Surrogate-model predictions

Calculations on the Ag_Hf substitutional defect and the F interstitial side by side in monoclinic HfO2 with estimated HSE06 yield a complex binding energy for total charge -1 of 1.32 eV.

With estimated r2SCAN, we obtain for the interstitial Al atom in the +3 charge state in ZrO2 (tetragonal) a kinetic barrier to long-range diffusion of 2.17 eV.

Calculations on S on the C sublattice directly beside the Co_Si substitutional defect in 4H-SiC [P63mc] with ML-estimated HSE06 yield a binding energy associated with Co_Si(-2) + S_C(+1) → Co_Si–S_C(-1) of 2.32 eV.

Calculations on oxygen in place of one aluminum atom paired with zinc in place of one aluminum atom in α-Al2O3 [R-3c] with ML-HSE06 yield a binding energy (positive if they attract) (O_Al(+2) + Zn_Al(0) → O_Al–Zn_Al(+2)) of 1.09 eV.

With ML-estimated HSE06, we obtain for As substituting for Ga directly beside a single Be interstitial in wurtzite GaN [P63mc] (remark: shallow levels aren't counted) a depth of the +4/+2 level below the CBM of 2.02 eV.

With ML-predicted HSE06, we obtain for Mn at an interstitial site in the first coordination shell of the Na interstitial in diamond cubic Si a binding energy with pair and constituents neutral of 0.35 eV.